1. Cu2AuIn (P4/mmm): ML-r2SCAN meta-GGA E_form -0.05 eV atom⁻¹
2. interface between Na (110) and W₂C (111): ML-r²SCAN+rVV10 (remark: this method failed a lab check) interfacial cleavage energy 1.52 J/m^2